Within ML-r2SCAN shifted to the HSE06 gap + spin-orbit coupling, C$_{2}$H$_{5}$IN$_{6}$PbS [P2$_{1}$/c] is found to have a 589 nm absorption coefficient due to k-conserving transitions of 0.0 per μm. AgBa$_{4}$Zn$_{3}$ [Pmm2] was studied in ML-r²SCAN, where its spectral reflectance R(λ) at 450 nm equals 47.2 %.